Machine-learning estimates, not calculations

[surrogate r²SCAN+rVV10] film of tetragonal Hf2Si(001) on cubic VN(100): interfacial work of separation = 3.97 J/m²
[surrogate r²SCAN+rVV10] film of cubic NbC(100) on monoclinic NbAs2(10-1): interfacial work of separation = 1.1 J/m²